| compound | symmetry | functional | remark | result |
|---|---|---|---|---|
| MgCu2/3C-SiC (110) metal-semiconductor junction | - | ML-r²SCAN with HSE06 band edges | this method failed a lab check | n-type Schottky barrier height 0.7 eV |
| Cs4NaO6Re | No. 12 | ML-r2SCAN | - | average electron effective mass 1.3 mₑ |
| La–Se–S glass (30 at.% La, 62 at.% Se and 8 at.% S) | - | ML-r2SCAN | a learned potential made the glass | ε(0) 23 |
| WIr/β-Ga2O3 (001) metal-semiconductor junction | - | ML-r²SCAN with HSE06 band edges | this method failed a lab check | n-type Schottky barrier height 0.6 eV |
| AlHfMnZn | No. 139 | ML-r2SCAN | - | estimated band-gap energy 0.0 eV |
| TeAlGeOx glass (Te:Al:Ge = 43:30:27) | - | ML-r²SCAN+rVV10 | a learned potential made the glass | energy of formation -1.8 eV per atom |
| NaBiNiTeSe6 | R3 | ML-HSE06 | - | estimated band-gap energy 1.0 eV |
| K2LiCrAs2 | Ibam | ML-HSE06+D3 | - | estimated band-gap energy 0.2 eV |